BrO2Pu (No. 63) / ML-r2SCAN+rVV10 / average speed of sound: 2.0 km/s
CrMgRu2 (No. 63) / ML-r²SCAN / ρλ product along the least favorable axis: 47 ×10⁻¹⁶ Ω m²
MoO6SiSr (No. 149) / ML-r²SCAN / vibrational free energy at 298 K: 52 meV per atom
As2Ce3La3NbSe3 (No. 12) / ML-r2SCAN+rVV10 / min. plasma freq.: 1.5 eV
non-crystalline Ge67Te28Sb5 / ML-r2SCAN+rVV10 (remark: a learned potential made the glass) / mean bond distance: 2.59 Å
Cd12Hf3La9Mg4Zr4 (No. 38) / ML-r²SCAN / elastic modulus c44: 29 GPa
Cu2O7SV2 (No. 88) / ML-r2SCAN+U+rVV10 / volume per atom: 11 Å^3/atom
ScUN3 (P21/m) / ML-r²SCAN / electronic polarizability volume: 13 Å³ per formula unit
Ba4CaO5 (R-3m) / ML-PBE0 / density: 5.7 g/cm³
Ti4Nb9AlMo6 (Fm-3m) / ML-r²SCAN / percentage of solar radiation absorbed by an opaque slab: 33 %
Pt2SbTi2Zn (No. 122), temp. 300 K / ML-r²SCAN / κ_lat (c axis): 8 W/(m·K)
(110)-oriented zinc-blende CaO surface / ML-r²SCAN / estimated surface band gap: 3.0 eV